Surrogate-model predictions

compound, method, work of separation [J/m²]
Pt3Te4(0001) (R-3m) covered by Pt6Si5(001) (P21/m), ML-predicted r2SCAN+rVV10, 1.38
Fm-3m CoSi2(111) on Cmcm SrSn(001), ML-predicted r2SCAN+rVV10, 1.6